Surrogate-model predictions

estimated r2SCAN+rVV10 run on monoclinic NbSe3 (001) grown on orthorhombic Sr3GeO (001) (remark: this method failed a lab check: work of separation) finished: work of separation = 1.47 J/m²
estimated r2SCAN+rVV10 run on layered LiNbO2 (0001) grown on cubic CsF (100) finished: work of separation = 0.74 J/m²